Estimates for ideal, clean interfaces

| formula | functional | remark | ideal work of separation [J m-2] |
|---|---|---|---|
| film of P63/mmc sodium arsenide (0001) on P63mc cadmium selenide (0001)A | surrogate r2SCAN+rVV10 | - | 0.76 |
| film of Fd-3m HfMo2 (100) on Cmcm dysprosium chloride (001) | surrogate r2SCAN+rVV10 | this method failed a lab check: work of separation | 1.31 |
| film of Fm-3m barium telluride (100) on C2/c bismuth vanadate (010) | surrogate r2SCAN+rVV10 | - | 0.95 |
| film of I41md tantalum phosphide (001) on P42/mnm manganese(II) fluoride (100) | surrogate r2SCAN+rVV10 | this method failed a lab check: work of separation | 2.36 |
| film of C2/c yttrium orthosilicate (11-1) on P21 ditellurium pentoxide (100) | surrogate r2SCAN+rVV10 | - | 1.48 |
| Co(0001) on YSi(111) (CrB structure) | surrogate r2SCAN+rVV10 | this method has passed no lab check, and failed one on pairs that react | 3.08 |
| film of Fd-3m LiGa (100) on P63/mmc molybdenum ditelluride (0001) | surrogate r2SCAN+rVV10 | this method failed a lab check: work of separation | 0.41 |
| film of P63/mmc dysprosium (0001) on Cmcm nickel monoboride (111) | surrogate r2SCAN+rVV10 | - | 3.73 |
| film of F-43m gallium arsenide (100) on C2/c Ba2ZnO3 (001) | surrogate r2SCAN+rVV10 | - | 1.1 |
| I4/mmm In(001) on Fm-3m PbTe(100) | surrogate r2SCAN+rVV10 | this method failed a lab check: work of separation | 0.57 |
| film of Fd-3m silicon (100) on F-43m beryllium selenide (100) | surrogate r2SCAN+rVV10 | - | 1.08 |
| film of R-3m KPrO2 (10-14) on I-4 zinc thiogallate (100) | surrogate r2SCAN+rVV10 | - | 0.56 |